ML-DFT-r2SCAN gives the HfO2/ReSi interface, interfacial oxygen 2 nm⁻² (remark: a learned potential made the glass) a rigid work of separation of 2.58 J/m2.